A fitted model's guesses for known or invented materials (not simulated directly)

With ML-r2SCAN+rVV10 and r2SCAN, we obtain for ordered Mg3Hg3Al7Te4.5Se11.5 (P1, #1) an electron Frohlich coupling of 0.72.

With ML-r2SCAN+rVV10 and r2SCAN, we obtain for SnMg3Eu3K11Sb9 (P4/mmm, #123) an electron Frohlich coupling of 1.45.

With ML-r2SCAN, we obtain for ZrRb2Ge2O7 (C2/c, #15) an electron Frohlich coupling of 2.58.

Calculations on PbC10N2H8I2 (C2/m, #12) with ML-r2SCAN+rVV10 and r2SCAN yield an electron Frohlich coupling of 4.9.

With ML-r2SCAN, we obtain for Fe2TaAl (Fm-3m) an electron Frohlich coupling of 0.230.

Calculations on LaPbKBr6 (P-31c, #163) with ML-r2SCAN+rVV10 and r2SCAN yield an electron Frohlich coupling of 17.7.

Calculations on Fe7GeIrO8 (F-43m, #216) with ML-r2SCAN yield an electron Frohlich coupling of 0.88.

Calculations on GaAgGeTe4 (I-4, #82) with ML-r2SCAN+rVV10 and r2SCAN yield an electron Frohlich coupling of 0.272.

With ML-r2SCAN, we obtain for InZnAgCl6 (P-31c, #163) an electron Frohlich coupling of 2.39.

With ML-r2SCAN+rVV10 and r2SCAN, we obtain for AlBa3S4F (P63, #173) an electron Frohlich coupling of 2.85.

Calculations on Li2Mg2ZrZnF12 (P-31m) with ML-r2SCAN yield an electron Frohlich coupling of 13.1.

With ML-r2SCAN, we obtain for lithium molybdate(IV) (Li2MoO3) (P21/c, #14) an electron Frohlich coupling of 2.53.

Calculations on KSnO5Mn (C2/c, #15) with ML-r2SCAN yield an electron Frohlich coupling of 3.8.

With ML-r2SCAN, we obtain for PtZn2O4 (P4122, #91) an electron Frohlich coupling of 1.26.

Calculations on Mg4P2O9 (P-3c1, #165) with ML-r2SCAN yield an electron Frohlich coupling of 1.97.

With ML-r2SCAN, we obtain for Ti2Zn2SrO7 (Imm2, #44) an electron Frohlich coupling of 4.8.

With ML-r2SCAN, we obtain for MgHf2O10P2 (P21/c, #14) an electron Frohlich coupling of 5.1.

Calculations on rubidium scandium double tungstate (RbScW2O8) (P-3m1, #164) with ML-r2SCAN yield an electron Frohlich coupling of 4.4.

With ML-r2SCAN+rVV10 and r2SCAN, we obtain for Li2GdAlNb20O32 (I-4) an electron Frohlich coupling of 1.95.

Calculations on ScSe3 (P21/m) with ML-r2SCAN+rVV10 and r2SCAN yield an electron Frohlich coupling of 0.59.

With ML-r2SCAN+rVV10 and r2SCAN, we obtain for Ca2OTe (P4/nmm, #129) an electron Frohlich coupling of 1.50.

With ML-r2SCAN, we obtain for Zr3O3N2 (Cc, #9) an electron Frohlich coupling of 2.00.

Calculations on Ag2SnSiS4 (Pmn21) with ML-r2SCAN yield an electron Frohlich coupling of 1.39.

With ML-r2SCAN+rVV10 and r2SCAN, we obtain for ZnTlLiSe2 (P3m1, #156) an electron Frohlich coupling of 1.27.